# Values estimated by a neural network

Zn0.25Cd0.75Se/Zn0.5Mg0.5Se0.625Te0.375 on Zn0.375Cd0.625Se(001)
functional: ML-HSE06 + SOC
remark: this method failed a lab check
conduction band offset ΔEc (positive if lower in the first layer): 1.0 eV